None of the values below was calculated or measured; each is a machine-learned estimate of what the named method would yield. Some random noise has been added.

The association energy (positive if bound) for neutral pair from neutral constituents that ML-predicted HSE06 assigns to Bi on C's site next to Cl on C's site in 4H-SiC (P63mc) is about -0.1 eV.
When vanadium incorporated on the Ga sublattice adjacent to H incorporated on the N sublattice in wurtzite GaN is treated with ML-predicted HSE06, the binding energy E_b (neutral pair from neutral constituents, positive means attraction) is 2.3 eV.
ML-predicted HSE06 binding energy of the complex for neutral defects (energy cost of separating the pair) for Mo on Ca's site next to S on F's site in CaF2 (Fm-3m): 6.83 eV.
At the ML-predicted HSE06 level, the E$_{b}$ (energy cost of separating the pair) for neutral pair from neutral constituents for an interstitial B atom paired with an interstitial Cr atom ($\mathrm{B_{i}}$–$\mathrm{Cr_{i}}$) in beta-Ga$_{2}$O$_{3}$ (C2/m, #12) is 0.21 eV.
